# Properties predicted by machine learning

| Formula | Symmetry | Functional | Result |
|---|---|---|---|
| C14H32I2O8Sb2 | P-1 | ML-r2SCAN+rVV10 | electron effective mass 3.0 m_0 |
| Sc5Mn18Sn19Au | P-3 | ML-r2SCAN meta-GGA | enthalpy of formation -0.21 eV per atom |